Calculated results with some random noise added

monoclinic HfO2, one Si atom in place of a host Hf atom and La on the Hf sublattice side by side / approximate HSE06 / energy gain upon La_Hf(-1) + Si_Hf(0) → La_Hf–Si_Hf(-1): 0.65 eV